Estimated by a model fitted to DFT

When the Fe_Hf-Mg_Hf pair in HfZrO4 [Pc] (an ordered alloy) is calculated with estimated HSE06, the complex binding energy, Fe_Hf(-3) + Mg_Hf(-2) → Fe_Hf–Mg_Hf(-5) is -0.73 eV.

We ran estimated HSE06 on Ta substituting for Ga immediately neighbouring one K atom in an interstitial position in zinc-blende GaAs [F-43m] and found that its complex binding energy for total charge +1 is 0.24 eV.